Surrogate-model predictions

According to ML-predicted r²SCAN+rVV10, a PtGe(001) [Pnma]/NdCd(100) [Pm-3m] stack has a work of separation of 3.24 J/m^2.
At the ML-predicted r²SCAN+rVV10 level, R3m GeTe(11-20) on F-43m BeS(110) shows a work of separation of 0.3 J/m^2.
At the ML-predicted r²SCAN+rVV10 level, a Ta5N6(0001) [P6_3/mcm]/SrMg(111) [Pm-3m] stack shows a work of separation of 2.18 J/m^2.
At the ML-predicted r²SCAN+rVV10 level, P21/m TaS3(10-2) on Fm-3m Co2FeAl(111) shows a work of separation of 2.25 J/m^2.
According to ML-predicted r²SCAN+rVV10, Fm-3m LiCl(100) on Ia-3 Ho2O3(110) has a work of separation of 0.73 J/m^2.
According to ML-predicted r²SCAN+rVV10, a Cu3Sn(001) [Pmmn]/SrNbO3(010) [Pnma] stack has a work of separation of 1.33 J/m^2.
At the ML-predicted r²SCAN+rVV10 level, an YPt3(100) [Pm-3m]/NiF2(100) [P4_2/mnm] stack (remark: this method failed a lab check: work of separation) shows a work of separation of 1.09 J/m^2.
At the ML-predicted r²SCAN+rVV10 level, Pm-3m Ti3InN(111) on I4/mmm Ba2ZrO4(001) (remark: this method failed a lab check: work of separation) shows a work of separation of 1.19 J/m^2.
At the ML-predicted r²SCAN+rVV10 level, R-3m Sb(01-15) on I41/a SrAu2O4(110) (remark: this method failed a lab check: work of separation) shows a work of separation of 1.87 J/m^2.
At the ML-predicted r²SCAN+rVV10 level, a Li3As(10-10) [P6_3/mmc]/Ca4As2O(101) [I4/mmm] stack shows a work of separation of 1.03 J/m^2.
At the ML-predicted r²SCAN+rVV10 level, a ScPtSb(100) [F-43m]/Rb2HgO2(001) [I4/mmm] stack shows a work of separation of 0.3 J/m^2.
According to ML-predicted r²SCAN+rVV10, a KPrTe2(10-14) [R-3m]/BeAl2O4(010) [Pnma] stack has a work of separation of 1.12 J/m^2.